Learned estimates of DFT results for real and hypothetical materials (not calculations).

We ran ML-r2SCAN+rVV10 on GeInN$_3$Zn in C222$_1$ and found that its valence-band hole effective mass is 1.18 m_e. When Br$_6$Rb$_4$Sn in R-3c is calculated with ML-r2SCAN+rVV10, the valence-band hole effective mass is 5.5 m_e.